ML-r2SCAN meta-GGA predicts that Sc6Zr5P11 (Pccn) has a unscreened plasma energy of free electrons of 3.94 eV.